orthorhombic Cs<sub>3</sub>Cd(NO<sub>3</sub>)I<sub>4</sub> (space group Pnma), (201) slab, from the bulk band edges; ML-r2SCAN+rVV10; ionization potential: 5.8 eV
monoclinic Sr<sub>2</sub>Mg(AsO<sub>4</sub>)<sub>2</sub> (space group C2/m), (001) slab, from the bulk band edges; ML-HSE06 hybrid DFT; ionization potential: 7.6 eV
triclinic InBiB<sub>2</sub>Mo<sub>2</sub>O<sub>12</sub> (space group P-1), (112) slab, from the bulk band edges; ML-r2SCAN meta-GGA; ionization potential: 7.7 eV
orthorhombic TaVO<sub>5</sub> (space group Pnma), (001) slab, from the bulk band edges; ML-r2SCAN meta-GGA; ionization potential: 8.9 eV
LiPTeO5 (space group P-1), (10-1) surface, from the bulk band edges; ML-r2SCAN meta-GGA; ionization potential: 6.7 eV
monoclinic C<sub>3</sub>H<sub>8</sub>NNaO<sub>6</sub>S (space group P2<sub>1</sub>/c), (101) slab, from the bulk band edges; ML-HSE06 hybrid DFT; ionization potential: 7.6 eV
rhombohedral CsBS<sub>2</sub> (space group R-3c), (0001) slab, from the bulk band edges; ML-HSE06 hybrid DFT; ionization potential: 5.4 eV
rhombohedral CaLaAsTe (space group R3m), (11-20) slab, from the bulk band edges; ML-HSE06 hybrid DFT; ionization potential: 4.5 eV
orthorhombic CaMg<sub>3</sub>O<sub>5</sub> (space group Cmcm), (001) slab, from the bulk band edges; ML-r2SCAN+U; ionization potential: 5.1 eV
orthorhombic Ba<sub>2</sub>ScGaO<sub>5</sub> (space group Imma), (110) slab, from the bulk band edges; ML-HSE06 hybrid DFT; ionization potential: 4.8 eV
Y2IrO5 (space group I4/m), (120) surface, from the bulk band edges; ML-r2SCAN meta-GGA; ionization potential: 5.0 eV
Rb2CuNbTe4 (space group C2), (40-3) surface, from the bulk band edges; ML-r2SCAN+rVV10; ionization potential: 4.5 eV
triclinic Ag<sub>9</sub>GaS<sub>6</sub> (space group P1), (10-2) slab, from the bulk band edges; ML-HSE06 hybrid DFT; ionization potential: 6.1 eV
RbHo2Be6Al3O14 (space group P-1), (001) surface, from the bulk band edges; ML-r2SCAN meta-GGA (remark: 4f levels left out); ionization potential: 5.6 eV
(H3O)Sc(H5O2)F5·2H2O (space group Pc), (010) surface, from the bulk band edges; ML-HSE06 hybrid DFT; ionization potential: 9.6 eV
monoclinic Ag<sub>2</sub>In<sub>2</sub>SiSe<sub>6</sub> (space group Cc), (010) slab, from the bulk band edges; ML-r2SCAN meta-GGA; ionization potential: 5.9 eV